Machine-learning estimates, not calculations

| formula | functional | separation work [J/m2] |
|---|---|---|
| P6<sub>2</sub>22 NbGe<sub>2</sub> (10-10) deposited on Fm-3m Pt (100) | ML-r2SCAN+rVV10 | 4.3 |
| Pnma CaTiO3(100) on C2/c Nb2O5(001) | ML-r2SCAN+rVV10 | 0.8 |